formula & symmetry & case & theory & result \\
\hline
orthorhombic chromium(III) oxychloride (CrOCl) & Pmmn, no. 59 & temperature: 300 & ML-r2SCAN+rVV10 & isotropic average of the lattice thermal conductivity tensor at 300 K without isotopic disorder (phonon Boltzmann equation, r2SCAN meta-GGA) 30.5 W/(m K) \\
Al15Zn2CrCo6O32 & P21/m & temperature: 300 & ML-DFT (r2SCAN) & isotropic average of the lattice thermal conductivity tensor at 300 K without isotopic disorder (phonon Boltzmann equation, r2SCAN meta-GGA) 14.8 W/(m K) \\
rhombohedral ZrNb(PO$_4$)$_3$ & R3c, no. 161 & at 300 kelvin & ML-DFT (r2SCAN) & κ$_L$ (isotopically pure) 1.17 W/(m K) \\
NaTmTe2 & R-3m & at 300 K & ML-r2SCAN+rVV10 & κ$_L$ (isotopically pure) 2.73 W/(m K) \\
monoclinic Rb$_3$AsTe$_3$ & C2/c, no. 15 & at 300 kelvin & ML-r2SCAN+rVV10 & κ$_L$ (isotopically pure) 0.321 W/(m K) \\
rhombohedral Ba$_2$Pb(AsO$_4$)$_2$ & R$\bar{3}$c, no. 167 & - & ML-DFT (r2SCAN) & isotropic average of the lattice thermal conductivity tensor at 300 K without isotopic disorder (phonon Boltzmann equation, r2SCAN meta-GGA) 0.94 W/(m K) \\
orthorhombic TeKAs & Pmmn, no. 59 & temperature: 300 & ML-DFT (r2SCAN) & isotropic average of the lattice thermal conductivity tensor at 300 K without isotopic disorder (phonon Boltzmann equation, r2SCAN meta-GGA) 0.74 W/(m K) \\
NaTmO2 & R-3m & at 300 K & ML-DFT (r2SCAN) & κ$_L$ (isotopically pure) 10.0 W/(m K) \\